# Predictions of a model fitted to DFT for materials that may not exist

- La₂NiSiZn (100) surface (space group P2₁/m): ML-r²SCAN surface formation energy 0.78 J/m^2
- Ba₄CaGe₂N₆ (111̄) surface (space group Cc): ML-r²SCAN surface formation energy 0.69 J/m^2
- ZnHfN (001) surface (space group P1): ML-r²SCAN surface formation energy 1.15 J/m^2
- NiCoGe2 (space group P21), (110) surface: ML-r²SCAN surface formation energy 1.11 J/m^2